Machine-learning estimates, not calculations

[estimated HSE06] polar orthorhombic HfO₂ (space group Pca2₁, orthorhombic), migration of the silver interstitial, q = +2: migration barrier = 1.88 eV